These calculated values have been blurred a little, so none is exact

| Crystal | Space group | System | Method | Remark | Result |
|---|---|---|---|---|---|
| monoclinic hafnium dioxide | - | interstitial In (Inᵢ) diffusion, +3 charge state | approximate HSE06 | - | migration barrier in the (-1 0 2) plane 2.49 eV |
| gallium mononitride | - | interstitial Cr (Crᵢ) diffusion, +3 charge state, unpaired electrons: 3 | approximate r²SCAN | - | migration barrier in the (0 0 1) plane 1.59 eV |
| 4H-SiC | P63mc | Sc on Si's site next to interstitial H | approximate HSE06 | at or just beyond a band edge in HSE06 | (1+/0) charge transition level above the VBM -0.23 eV |
| aluminium nitride | - | Hf-on-Al substitution adjacent to a Ca-on-Al substitution | approximate HSE06 | - | (2+/1+) charge transition level above the VBM -0.01 eV |
| elemental silicon | - | Si interstitial adjacent to a substitutional Sb dopant | approximate HSE06 | the host may rearrange around Sb_Si–Si_i(-1) | acceptor ionization energy (0/1−) 0.87 eV |
| low quartz (silicon(IV) oxide) | - | P-on-Si substitution adjacent to a Ga-on-Si substitution | approximate HSE06 | - | binding energy of the complex for neutral defects (energy released on pairing) 6.59 eV |